These calculated values have been blurred a little, so none is exact.

This section concerns the H interstitial adjacent to a substitutional As impurity at the Si site in alpha-quartz SiO2, whose metastable (0/−) level relative to the valence band maximum in approximate HSE06 is about 7.40 eV.
The metastable (0/−) level relative to the valence band maximum for a substitutional La impurity at the Al site adjacent to a substitutional Ge impurity at the Al site in sapphire (Al2O3), according to approximate r2SCAN, is about 4.40 eV.
The predicted metastable (2−/3−) level relative to the valence band maximum for Li on Al's site next to interstitial H in wurtzite AlN (P63mc), using approximate HSE06, is 3.15 eV.
For the metastable (−/2−) level relative to the valence band maximum for F on O's site next to a vacancy of Ti in anatase TiO2 (I41/amd), the approximate HSE06 value is about 1.78 eV.
Using approximate HSE06, we find that the metastable (0/−) level relative to the valence band maximum for a substitutional O impurity at the As site adjacent to a substitutional C impurity at the As site in zinc blende AlAs is about 2.4 eV.
Checked the approximate r2SCAN metastable (0/−) level relative to the valence band maximum for the H interstitial adjacent to a substitutional Mg impurity at the Zr site in baddeleyite (ZrO2) and got about 0.04 eV.
Our approximate HSE06 estimate of the metastable (−/2−) level relative to the valence band maximum for the Cu interstitial adjacent to a substitutional Zn impurity at the Al site in alpha-Al2O3 (R-3c) (remark: the host may rearrange around Zn_Al–Cu_i(-2); Zn_Al–Cu_i can rearrange into a lower defect) is 7.7 eV.
Based on approximate HSE06, the metastable (3−/4−) level relative to the valence band maximum for a substitutional P impurity at the Si site adjacent to a substitutional P impurity at the Si site in HfSiO4 (I4_1/amd) (remark: some electrons of P_Si–P_Si(-4) may be the host's own; P_Si–P_Si(-4) may not be converged) is estimated at 5.96 eV.
Q: What is the approximate r2SCAN metastable (−/2−) level relative to the valence band maximum for a substitutional F impurity at the O site adjacent to a substitutional F impurity at the O site in hafnon (HfSiO4) (remark: the host may rearrange around F_O–F_O(-2))? A: 5.21 eV.
Evaluating the metastable (3+/2+) level relative to the valence band maximum for a substitutional Ta impurity at the Zr site adjacent to a substitutional C impurity at the O site in monoclinic ZrO2 (P2_1/c) with approximate r2SCAN gives 1.85 eV.
Density functional theory with approximate HSE06 puts the metastable (0/−) level relative to the valence band maximum for F on O's site next to Mg on Ti's site in rutile TiO2 (P42/mnm) (remark: sensitive to the host's soft mode) at about 0.2 eV.
Next is a substitutional Sn impurity at the Si site in beta-Si3N4, where approximate HSE06 puts the metastable (0/−) level relative to the valence band maximum at 5.5 eV.
